| Formula | Symmetry | System | Method | Remark | Result |
|---|---|---|---|---|---|
| barium zirconium sulfide | Pnma, No. 62 | hydrogen interstitial (H$_\text{i}$) | ML-DD-RSH-CAM | further charges may be stable | (0/+) thermodynamic transition level above the valence band edge 2.00 eV |
| Ca1 Mg1 Nb1 O6 Y1 (001) | P2$_1$, No. 4 | - | ML-DFT (r2SCAN) | - | ionisation energy 5.40 eV |
| Lu5 Nb1 Rh2 Ru2 | I4mm, No. 107 | - | ML-DFT (r2SCAN) | - | shear modulus G 55 GPa |
| Fe12 Hg1 Sc3 | P4/mmm, No. 123 | - | ML-DFT (r2SCAN) | - | ΔE$_f$ 0.03 eV/atom |
| β-Al0.25In0.25Ga1.5O3/β-Al0.75In0.5Ga0.75O3 on β-Al0.5Ga1.5O3(−201) | - | - | an ML model of a dielectric-dependent hybrid + spin-orbit coupling | this method failed a lab check | E$_v$(β-Al$_{0.25}$In$_{0.25}$Ga$_{1.5}$O$_3$) - E$_v$(β-Al$_{0.75}$In$_{0.5}$Ga$_{0.75}$O$_3$) -0.18 eV |
| cubic Ag$_3$PO$_4$(100) on top of cubic CsPbCl$_3$(100) | - | - | ML-r2SCAN+rVV10 with HSE06 band edges | - | E$_v$(Ag$_3$PO$_4$) - E$_v$(CsPbCl$_3$) -1.23 eV |
| amorphous Sn64In25Cr11 oxide | - | - | ML-r2SCAN+rVV10 | a learned potential made the glass | modulus of elasticity 121 GPa |
| argyrodite Ag$_8$SiSe$_6$ | Pmn2$_1$, No. 31 | - | ML-DFT (r2SCAN) | - | CBM effective mass 0.156 m0 |
| trigonal TiSe$_2$(0001) contact to monoclinic Ga$_4$GeO$_8$(20-1) | - | - | ML-r2SCAN+rVV10 with HSE06 band edges | this method failed a lab check | Φ$_{Bn}$ 0.13 eV |
| Al2 Cu1 Ir2 Ni1 Sc2 | P-4m2, No. 115 | - | ML-DFT (r2SCAN) | - | shear modulus G 55 GPa |
| amorphous Al37As32La21Sc10 oxide | - | - | an ML model of a learned potential | - | density ρ 4.19 g cm⁻³ |
| Pd(001)–Pd$_2$Si(11−21) (Fe2P structure) interface | - | - | ML-r2SCAN+rVV10 | this method failed a lab check | work of separation 3.72 J m⁻² |
| Al1 Ga1 Mg1 Pt1 | F-43m, No. 216 | - | ML-DFT (r2SCAN) | - | ΔE$_f$ -0.55 eV/atom |
| Al1 Nb1 O8 Sr4 | P2$_1$/c, No. 14 | sodium dopant on a strontium site (Na$_\text{Sr}$), under the most favorable growth conditions for the defect | ML-r2SCAN with HSE06 band edges | further charges may be stable | formation energy with the Fermi level at midgap 0.09 eV |
| Ni(110)/single-layer HfSe$_2$ junction | - | - | ML-r2SCAN+rVV10 with HSE06 band edges | this method failed a lab check | Φ$_{Bn}$ 0.27 eV |
| Pt3 Rh2 (10-11) | R-3m, No. 166 | - | ML-DFT (r2SCAN) | - | electron work function 5.22 eV |